ML estimates for materials that may not exist

Calculations on amorphous Ti6Se94 with ML-r2SCAN+rVV10 (remark: a learned potential made the glass) yield an E-modulus of 13 GPa.
With ML-r2SCAN+rVV10, we obtain for melt-quenched amorphous Al0.36Te0.25S0.24Sb0.15 (remark: a learned potential made the glass) an E-modulus of 37 GPa.
With ML-r2SCAN+rVV10, we obtain for Si0.81Ta0.11Al0.08O2.015 glass (remark: a learned potential made the glass) an E-modulus of 67 GPa.
With ML-r2SCAN+rVV10, we obtain for melt-quenched amorphous Sb0.64Se0.36 (remark: a learned potential made the glass) an E-modulus of 26 GPa.
With ML-r2SCAN+rVV10, we obtain for melt-quenched amorphous Te0.4Ga0.23Ge0.19Si0.18 (remark: a learned potential made the glass) an E-modulus of 44 GPa.
With ML-r2SCAN+rVV10, we obtain for melt-quenched amorphous La0.49Sr0.43Al0.08O1.28 (remark: a learned potential made the glass) an E-modulus of 64 GPa.
With ML-r2SCAN+rVV10, we obtain for melt-quenched amorphous Si0.68Ga0.27Mg0.05O1.82 (remark: a learned potential made the glass) an E-modulus of 66 GPa.
Calculations on amorphous Si92Mg8 oxynitride with 48% N with ML-r2SCAN+rVV10 (remark: a learned potential made the glass) yield an E-modulus of 157 GPa.
Calculations on melt-quenched amorphous S0.78Te0.14As0.08 with ML-r2SCAN+rVV10 (remark: a learned potential made the glass) yield an E-modulus of 12 GPa.
Calculations on amorphous Zn45Ge30Mo25 oxide with ML-r2SCAN+rVV10 (remark: a learned potential made the glass) yield an E-modulus of 62 GPa.
With ML-r2SCAN+rVV10, we obtain for Si0.71La0.18B0.11OxNy glass (N/(N+O) = 0.3) (remark: a learned potential made the glass) an E-modulus of 94 GPa.
Calculations on melt-quenched amorphous Zn0.7Na0.3O0.85 with ML-r2SCAN+rVV10 (remark: a learned potential made the glass) yield an E-modulus of 66 GPa.
With ML-r2SCAN+rVV10, we obtain for melt-quenched amorphous Ba0.55Nb0.23Ge0.15Bi0.07O1.53 (remark: a learned potential made the glass) an E-modulus of 45 GPa.
With ML-r2SCAN+rVV10, we obtain for melt-quenched amorphous Al0.55H0.33W0.06O0.06 (2.115 g/cm3) (remark: a learned potential made the glass) an E-modulus of 98 GPa.
Calculations on amorphous As39Te48Se13 with ML-r2SCAN+rVV10 (remark: a learned potential made the glass) yield an E-modulus of 18 GPa.
With ML-r2SCAN+rVV10, we obtain for melt-quenched amorphous In0.65Ga0.14Ge0.12Zn0.09O1.52 (remark: a learned potential made the glass) an E-modulus of 104 GPa.
With ML-r2SCAN+rVV10, we obtain for melt-quenched amorphous Se0.42Sb0.33Te0.2As0.05 (remark: a learned potential made the glass) an E-modulus of 19 GPa.
With ML-r2SCAN+rVV10, we obtain for melt-quenched amorphous Nb0.7Ga0.18Sn0.12O2.26 (remark: a learned potential made the glass) an E-modulus of 75 GPa.
Calculations on amorphous Sc87Ca13 oxynitride with 51% N with ML-r2SCAN+rVV10 (remark: a learned potential made the glass) yield an E-modulus of 133 GPa.
With ML-r2SCAN+rVV10, we obtain for melt-quenched amorphous boron-carbon-hydrogen (8 at.% B, 80 at.% C and 12 at.% H, 2.234 g/cm3) (remark: a learned potential made the glass) an E-modulus of 266 GPa.
Calculations on melt-quenched amorphous Se0.42Ti0.26Ga0.25Sb0.07 with ML-r2SCAN+rVV10 (remark: a learned potential made the glass) yield an E-modulus of 54 GPa.
With ML-DFT (r2SCAN), we obtain for amorphous Na47N29Sc24 (remark: a learned potential made the glass; the modulus is about 15% above a fully relaxed glass's) an E-modulus of 34 GPa.
With ML-DFT (r2SCAN), we obtain for a-Fe0.65Al0.23Y0.12 (remark: a learned potential made the glass; the modulus is about 15% above a fully relaxed glass's) an E-modulus of 105 GPa.
With ML-r2SCAN+rVV10, we obtain for melt-quenched amorphous Hf0.56Nb0.28Sn0.16O2.14 (remark: a learned potential made the glass) an E-modulus of 122 GPa.